Properties predicted by machine learning for real and hypothetical materials (not simulated directly).

We ran ML-r2SCAN+rVV10 on monoclinic PdTa<sub>2</sub>O<sub>7</sub> (P2<sub>1</sub>/c) and found that its predicted energy band gap is 1.0 eV.
We ran ML-r2SCAN meta-GGA on Ba5SbO2 (P4mm) and found that its predicted energy band gap is 0.0 eV.